Neural-network predictions

Compound & Symmetry & Case & Theory & Defect formation energy [eV] \\
\hline
CaGa$_{2}$Si$_{2}$ & I4/mmm, No. 139 & neutral Ga vacancy, Ga-rich growth conditions & ML-r²SCAN & 0.16 \\
NiCuBi$_{2}$ & P$\bar{3}$m1, No. 164 & neutral Ni vacancy, Ni-rich growth conditions & ML-r2SCAN+rVV10 & 0.33 \\